ML estimates (not simulated directly).

When LiTlTeSe3 in Pmma, No. 51 is calculated with ML-r²SCAN+rVV10, the estimated band gap Eg is 0.42 eV. When intermetallic ErSc2Ti4Al in Fd-3m, No. 227 is calculated with ML-r2SCAN, the room-temperature resistivity is 165 micro-ohm cm. When cubic Rb2Se (110) on top of ferroelectric orthorhombic ZrO2 (110) is calculated with ML-r²SCAN+rVV10 (remark: this method failed a lab check), the ideal work of separation is 0.92 J/m². When amorphous Si–As–Te (39 at.% Si, 38 at.% As and 23 at.% Te) is calculated with ML-r²SCAN+rVV10 (remark: a learned potential made the glass), the E is 36.8 GPa. We ran ML-r²SCAN with HSE06 band edges on the Cr3Ga/InP (110) interface (remark: this method failed a lab check) and found that its φBn is 0.26 eV. When manganese palladium oxide (Mn2PdO6) in P-31m, No. 162 is calculated with ML-HSE06, the electronic part of the relative permittivity (εel) is 7.23. We ran ML-r2SCAN on B2O3 in C2/m and found that its valence-band hole effective mass is 3.8 mₑ. When Mg2Hg2Te2SeS in Pca2_1, No. 29 is calculated with ML-r²SCAN+rVV10, the CBM effective mass is 0.132 mₑ. When Li on Si's site in Li2SiSeS2 in Imm2 is calculated with ML-HSE06 (remark: further charges may be stable), the acceptor ionization energy (0/−1) is 1.33 eV. We ran ML-r²SCAN+rVV10 on amorphous SnInAlGaOx (Sn:In:Al:Ga = 45:36:10:9) (remark: a learned potential made the glass) and found that its mass density (ρ) is 6.35 g cm⁻³. We ran ML-HSE06 on the V_O defect in magnesium calcium oxide (Mg5CaO6) in C2/m, No. 12 (remark: further charges may be stable) and found that its (+1/0) CTL above the VBM is 3.96 eV. When uranium manganese carbide (U2Mn2C3) in C2/m, No. 12 is calculated with ML-r2SCAN, the room-temperature resistivity is 91 micro-ohm cm. We ran ML-r²SCAN with HSE06 band edges on the Ni5Ga3/CdTe (110) interface (remark: this method failed a lab check) and found that its φBn is 0.11 eV. When amorphous SiYAlOx (Si:Y:Al = 67:19:14) is calculated with ML-HSE06 (remark: a learned potential made the glass), the estimated Eg (with band tails) is 5.87 eV. We ran ML-r²SCAN+rVV10 on amorphous MgAlGeBOx (Mg:Al:Ge:B = 40:32:22:6) (remark: a learned potential made the glass) and found that its mass density (ρ) is 3.46 g cm⁻³. We ran ML-r²SCAN+rVV10 on monolayer GaTe on a Co (0001) electrode and found that its unrelaxed work of separation W_sep is 0.98 J/m². We ran ML-r²SCAN with HSE06's shift on amorphous As–Te–Se (18 at.% As, 14 at.% Te and 68 at.% Se) (remark: a learned potential made the glass; this method failed a lab check) and found that its estimated Eg (Tauc) is 1.21 eV. When Nb3Rh on InGaP2(110) is calculated with ML-r2SCAN, the interfacial energy is 0.21 J/m². We ran ML-r2SCAN on yttrium dysprosium oxide (YDy3O6) in P2_1/c, No. 14 and found that its enthalpy of formation is -3.83 eV atom⁻¹. When a-Ga0.7La0.3O1.5 in contact with Ga2AsP is calculated with ML-r²SCAN with hybrid band edges (remark: a learned potential made the glass; this method failed a lab check), the CBO (Ga0.7La0.3O1.5 − Ga2AsP) is 0.41 eV. We ran ML-HSE06 with spin–orbit coupling on Hg0.5Cd0.5Te/Hg0.6875Cd0.3125Te on CdTe(001) (remark: this method failed a lab check) and found that its CBO (Hg0.6875Cd0.3125Te − Hg0.5Cd0.5Te) is -0.24 eV. When Ac6Nd2TaNb3O16 in P-3c1 is calculated with ML-r2SCAN (remark: 4f levels left out), the estimated band gap Eg is 0.48 eV. When the (201) facet of SrCoP2O5 in C2, No. 5 is calculated with ML-r2SCAN, the surface energy per unit area is 0.47 J/m². We ran ML-HSE06 with spin-orbit coupling where it matters, over all directions on Mg2Al2Te2Se15 in P-3m1 and found that its CBM effective mass is 0.35 mₑ. We ran ML-r2SCAN on amorphous Si-Sc-Al-Y-O-N (cation ratio Si:Sc:Al:Y = 49:27:18:6, N/(N+O) = 0.26) (remark: a learned potential made the glass) and found that its formation energy is -2.68 eV atom⁻¹. We ran ML-r²SCAN+rVV10 on yttrium oxytelluride in I4/mmm, No. 139 and found that its enthalpy of formation is -3.29 eV atom⁻¹. When indium monosulfide in Imm2, No. 44 (temperature: 300) is calculated with ML-r2SCAN, the average lattice thermal conductivity κL at 300 K without isotope scattering (Boltzmann transport equation, r2SCAN) is 7.7 W m-1 K-1. We ran ML-r2SCAN on palladium hafnium carbide (PdHf2C) in P-1, No. 2 and found that its estimated band gap Eg is 0.00 eV. When a dilute Zn dopant in titanium in P6_3/mmc, No. 194 is calculated with ML-r2SCAN, the ΔH_sol (elemental solute reference) is -0.25 eV. We ran ML-r2SCAN on magnesium scandium titanium nitride (MgScTiN3) in Cmcm, No. 63 and found that its modulus of elasticity in shear is 130 GPa. When monolayer α-In2Se3 (octahedral In down) on Al(100) is calculated with ML-r²SCAN+rVV10 with HSE06 band edges (remark: this method failed a lab check), the φBn is -0.01 eV. We ran ML-r2SCAN on a neutral S vacancy in Bi2B2AsCS12 in R3c (S-rich) and found that its formation energy is 0.20 eV.